A fitted model's guesses for known or invented materials.

[ML-r²SCAN] Zn3Co/SiO2 gate stack (remark: a learned potential made the glass): unrelaxed work of separation = 0.15 J/m²
[ML-r²SCAN] largely disordered Al3Ru/HfO2 gate stack, interfacial oxygen 4.5 nm⁻² (remark: a learned potential made the glass): unrelaxed work of separation = 3.59 J/m²